Neural-network predictions (not calculations)

At the ML-LAK level, Zr2FePdPt2 (I-42d) shows a site magnetic moment (max.) of 2.7 μB.
At the ML-r2SCAN meta-GGA level, Co₂Ce₂C (Fd3̄m, No. 227) shows a site magnetic moment (max.) of 1.2 μB.
At the ML-r2SCAN meta-GGA level, Hg₃Cr₈BeTe₁₆ (Fd3̄m, No. 227) shows a site magnetic moment (max.) of 3.2 μB.
At the ML-r2SCAN meta-GGA level, InMnLa (Imma, No. 74) shows a site magnetic moment (max.) of 4 μB.
At the ML-r2SCAN meta-GGA level, NpNi6O12 (R-3) shows a site magnetic moment (max.) of 1.4 μB.
According to ML-r²SCAN+U, Eu2Ni2O5 (P21) has a site magnetic moment (max.) of 6 μB.
At the ML-DFT (PBEsol) level, AgCuMgLa (Pmma, No. 51) shows a site magnetic moment (max.) of 0.10 μB.
At the ML-r2SCAN meta-GGA level, Be₃AgCu₅Ti (P4mm, No. 99) shows a site magnetic moment (max.) of 0.6 μB.